These calculated values have been blurred a little, so none is exact.

The valence band offset ΔE_v (positive if lower in Mo0.25W0.75S2) for Mo0.25W0.75S2 on ZrS2 (remark: this method failed a lab check: barrier for holes), according to approximate r2SCAN+rVV10 with HSE06 band edges, is -0.94 eV.
When monolayer Mo0.75W0.25S2 stacked on monolayer WSSe (remark: this method failed a lab check: barrier for holes) is treated with approximate r2SCAN+rVV10 with HSE06 band edges, the valence band offset ΔE_v (positive if lower in Mo0.75W0.25S2) is 0.62 eV.
The approximate r2SCAN+rVV10 with HSE06 band edges prediction for the valence band offset ΔE_v (positive if lower in HfS3) of monolayer HfS3 stacked on monolayer SnS (remark: this method failed a lab check: barrier for holes) is 1.47 eV.
This section concerns WSeS on phosphorene (remark: this method failed a lab check: barrier for holes), whose valence band offset ΔE_v (positive if lower in WSeS) in approximate r2SCAN+rVV10 with HSE06 band edges is 0.4 eV.
We consider monolayer PtSe2 stacked on monolayer ZrSe3 (remark: this method failed a lab check: barrier for holes), for which the approximate r2SCAN+rVV10 with HSE06 band edges valence band offset ΔE_v (positive if lower in PtSe2) is 0.29 eV.
For monolayer CaFI stacked on monolayer arsenene (remark: this method failed a lab check: barrier for holes), the valence band offset ΔE_v (positive if lower in CaFI) at the approximate r2SCAN+rVV10 with HSE06 band edges level of theory is 1.4 eV.
If you need the valence band offset ΔE_v (positive if lower in MoSSe) for monolayer MoSSe stacked on monolayer ZrSe2 (remark: this method failed a lab check: barrier for holes), approximate r2SCAN+rVV10 with HSE06 band edges gives -0.47 eV.
Note on monolayer BiI3 stacked on monolayer PtSTe (remark: this method failed a lab check: barrier for holes): valence band offset ΔE_v (positive if lower in BiI3) with approximate r2SCAN+rVV10 with HSE06 band edges is about 1.60 eV.
The predicted valence band offset ΔE_v (positive if lower in WSi2N4) for monolayer WSi2N4 stacked on monolayer CdPSe3 (remark: this method failed a lab check: barrier for holes), using approximate r2SCAN+rVV10 with HSE06 band edges, is about -0.99 eV.
